Estimated by a model fitted to DFT

Crystal & Space group & Case & Functional & Remark & Result \\
\hline
wurtzite AlN & - & Re on Al's site next to Ta on Al's site & surrogate HSE06 & shallow levels aren't counted & 0/-1 level, VBM-referenced 4.73 eV \\
rutile GeO2 & - & As_Ge substitutional defect paired with one Li atom in an interstitial position at nearest-neighbour distance & ML-predicted HSE06 & shallow levels aren't counted & ε(+2/0) referenced to the valence band edge 3.03 eV \\
monoclinic HfO2 & P21/c & Ta on Hf's site next to interstitial Ni & ML-HSE06 & - & energy lowering upon pairing, Ta_Hf(+1) + Ni_i(0) → Ta_Hf–Ni_i(+1) 0.26 eV \\
Al2O3 & R-3c & Ta(Al) diffusing via V(Al) carrying total charge -2, corundum & estimated r2SCAN & - & rate-limiting migration barrier 2.64 eV \\
zinc-blende GaAs & F-43m & Cl_i interstitial next to an extra, interstitial Li atom & ML-estimated HSE06 & shallow levels aren't counted & transition level above valence band (+2/0) 0.41 eV \\
zinc-blende InP & - & Ga on P's site next to P on In's site & ML-estimated HSE06 & - & binding energy for E_F pinned at the conduction band's bottom 1.64 eV \\
monoclinic ZrO2 & - & substitutional B on the Zr sublattice next to Si substituting for Zr & estimated HSE06 & - & pair binding energy (B_Zr(0) + Si_Zr(+1) → B_Zr–Si_Zr(+1)) 1.06 eV \\
tetragonal SrTiO3 & I4/mcm & Sn atom occupying a Sr site paired with a F_i interstitial & estimated HSE06 & - & binding energy of the +1 complex 0.28 eV \\
wurtzite ZnO & - & Ge occupying one Zn site as a nearest neighbour of a single F atom replacing O & ML-HSE06 & - & complex binding energy for total charge +1 0.48 eV \\
c-BAs & - & oxygen atom at an interstitial site beside tungsten on the boron site & ML-predicted HSE06 & shallow levels aren't counted & transition level for +2/+1 relative to the VBM 0.58 eV \\
bulk hexagonal BN & - & silicon at a boron site paired with a manganese interstitial & surrogate HSE06 & shallow levels aren't counted & transition level below conduction band (+2/+1) 4.26 eV \\
β-Si3N4 & - & In_Si-Ta_Si complex & ML-estimated HSE06 & shallow levels aren't counted & energy of the 0/-1 transition below the conduction band bottom 1.42 eV \\
α-quartz SiO2 & - & interstitial Li atom and one C atom in an interstitial position side by side & ML-predicted HSE06 & - & pair binding energy at total charge +1 0.49 eV \\
wurtzite GaN & - & Si on Ga's site next to interstitial Li & ML-predicted HSE06 & - & binding energy (positive if they attract) (Fermi level at the conduction band's bottom) -0.5 eV \\
4H-SiC & - & first-neighbour pair formed by F substituting for Si and an interstitial Cl atom & estimated HSE06 & shallow levels aren't counted & transition level above valence band (+2/+1) 1.17 eV \\
rutile SnO2 & - & Hf_Sn-P_Sn complex & ML-predicted HSE06 & - & binding energy (positive if they attract) (Fermi level at the valence band's top) 0.28 eV \\